ML-HSE06 + SOC gives the InAs/InₓAl₁₋ₓSb (x = 0.5) heterojunction (substrate: InAs₀.₆₂₅P₀.₃₇₅(001)) (remark: this method failed a lab check) a conduction-band offset (In₀.₅Al₀.₅Sb minus InAs) of 1.19 eV. ML-r2SCAN, quasi-harmonic to first order gives HgO (mercury oxide) [Fm3̄m] an average linear CTE at 300 K (r2SCAN) of 15.5 10⁻⁶/K. ML-HSE06 + SOC gives CdS/AlAs0.25Sb0.75 on GaSb(001) (remark: this method failed a lab check) a conduction-band offset (AlAs₀.₂₅Sb₀.₇₅ minus CdS) of 1.03 eV. ML-r2SCAN+rVV10 with HSE06 band edges predicts that Pm-3m MgPd(110) on Immm CsO(011) (remark: this method failed a lab check) has an n-type Schottky barrier height of 2.46 eV.